Properties predicted by machine learning (not simulated directly).

When H_i in Hf5O(PO4)6 (R-3) (in the growth environment that most promotes this defect) is calculated with ML-r²SCAN with HSE06 band edges (remark: further charges may be stable), the E_form (EF at midgap) is 1.2 eV.